A fitted model's guesses for known or invented materials.

With ML-DFT-r2SCAN, we obtain for the Ca5Y3(102) surface (I4/mcm, tetragonal) a work function of 2.97 eV.
With ML-DFT-r2SCAN, we obtain for the LaBiScO2(130) surface (Cmcm, orthorhombic) a work function of 3.22 eV.
With ML-DFT-r2SCAN, we obtain for the FeRhS(110) surface (P2_13, cubic) a work function of 4.71 eV.
With ML-DFT-r2SCAN, we obtain for the Y18Tm6Cr4SnGe3(121) surface (P2_1/m, monoclinic) a work function of 3.15 eV.